Crystal, Space group, Functional, Result
Nb2Ru3Al, P4/mmm, ML-r2SCAN, cohesion energy 6.45 eV per atom
GaCrO4, I4122, ML-r2SCAN+U, elastic stiffness C44 51.3 GPa
La3PtZn, P2_1/m, ML-r2SCAN, optical reflectivity R at 550 nm 63.2 %
EuAm3O6, P2, ML-r2SCAN, theoretical density 10.3 g/cm3
NaMgBe2(BO3)2F, Cc, ML-r2SCAN + SOC, spin-splitting energy ΔE (VB) 0.04 meV
Sr2Pt2Ni3Ge, Cm, ML-r2SCAN, binding energy per atom relative to free atoms (SOC included) 4.35 eV per atom
La4InN, Cmcm, ML-r2SCAN, elastic stiffness C44 22.5 GPa
LuK6O8Cl, Fm-3m, ML-r2SCAN, average volume per atom 18.8 Å³ per atom